Neural-network predictions for known or invented materials (not calculations)

According to ML-DD-r²SCANH with spin-orbit coupling, Mg2TaN3 in Cmme has an estimated band gap E_g of 3.08 eV. According to ML-HSE, tetragonal Ti4PbO10 in P4_2/mnm, No. 136 has an estimated band gap E_g of 2.83 eV. According to ML-HSE, monoclinic Ca2RuO5 in C2/c, No. 15 has an estimated band gap E_g of 1.68 eV. According to ML-HSE, SrBaGaGeN in Cc has an estimated band gap E_g of 0.50 eV. According to ML-G0W0 with spin-orbit coupling, tetragonal Sr3Ga2O6 in I4/mmm, No. 139 has an estimated band gap E_g of 3.42 eV. According to ML-HSE, NaIBr6 in R-3m has an estimated band gap E_g of 2.22 eV. According to ML-HSE, rhombohedral Mg3BaBr8 in R-3m, No. 166 has an estimated band gap E_g of 5.18 eV. According to ML-HSE, trigonal InWO4 in P-3m1, No. 164 has an estimated band gap E_g of 4.60 eV. At the ML-HSE level, SrScF5 in P21/c shows an estimated band gap E_g of 9.07 eV. At the ML-HSE level, orthorhombic RbZnAlF6 in Pnma, No. 62 shows an estimated band gap E_g of 7.70 eV. According to ML-HSE, Mg4Ta2V8Fe2Co3O36 in P1 has an estimated band gap E_g of 2.98 eV. According to ML-HSE, orthorhombic Ca9As2Se6 in Cmcm, No. 63 has an estimated band gap E_g of 1.58 eV. At the ML-HSE level, CsGaTaO3F3 in I212121 shows an estimated band gap E_g of 6.21 eV. According to ML-HSE, hexagonal BiLaO3 in P6_3/mmc, No. 194 has an estimated band gap E_g of 3.06 eV. At the ML-G0W0 with spin-orbit coupling level, BiVSe4 in Cmc21 shows an estimated band gap E_g of 0.66 eV. At the ML-HSE level, CdBAlO4 in P1 shows an estimated band gap E_g of 4.57 eV. At the ML-HSE level, tetragonal MnZrS4 in I4_1md, No. 109 shows an estimated band gap E_g of 0.60 eV. According to ML-HSE, triclinic Nd2InFe6O12 in P1, No. 1 (remark: 4f levels left out) has an estimated band gap E_g of 1.17 eV. According to ML-HSE, trigonal FeCuNi10Ge3 in P3m1, No. 156 has an estimated band gap E_g of 0.00 eV. According to ML-HSE, orthorhombic BaMgVN3 in Cmcm, No. 63 has an estimated band gap E_g of 1.79 eV. According to ML-HSE, Cs2In2Br5Cl5 in R3m has an estimated band gap E_g of 2.98 eV. According to ML-HSE, monoclinic Al2VGaCu6P2O18 in P2_1, No. 4 has an estimated band gap E_g of 3.59 eV. At the ML-DD-r²SCANH level, triclinic C9H12O5 in P-1, No. 2 shows an estimated band gap E_g of 7.27 eV. At the ML-HSEsol level, K5GaSn2 in P21/m shows an estimated band gap E_g of 0.54 eV. According to ML-HSE, monoclinic Li3Cu3Mo2Rh3F26 in C2/c, No. 15 has an estimated band gap E_g of 1.17 eV. According to ML-HSE, Cs3Ta3O6(GdO3)2 in P-62m has an estimated band gap E_g of 4.42 eV. At the ML-HSE level, tetragonal LaBiSb in P4/nmm, No. 129 shows an estimated band gap E_g of 0.00 eV. At the ML-HSE level, Cs2Co2Si3Te5 in R-3 shows an estimated band gap E_g of 1.58 eV. At the ML-evGW0 level, orthorhombic GeSe in Pnma, No. 62 shows an estimated band gap E_g of 1.54 eV. At the ML-HSE level, orthorhombic PbIn2ZrO7 in Imma, No. 74 shows an estimated band gap E_g of 2.32 eV. At the ML-HSE level, cubic K2YReO6 in Fm-3m, No. 225 shows an estimated band gap E_g of 2.84 eV. At the ML-HSE level, Ba2Sr5B4O13 in C2/c shows an estimated band gap E_g of 5.87 eV.